* Te-Zr-As glass (14 at.% Zr and 12 at.% As, balance Te): ML-r²SCAN+rVV10 (remark: a learned potential made the glass) density 5.48 g/cm³
* As₃MnGaS₇ in No. 173, (101̄0) slab, from the bulk band edges: ML-DFT (r2SCAN) ionization potential 5.80 eV